tungsten magnesium silicide W2MgSi2 [P4/mbm], (100) surface | ML-r2SCAN | electron work function: 4.0 eV
Th-Mn compound ThMn3 [Imma], (001) surface | ML-r2SCAN | electron work function: 3.2 eV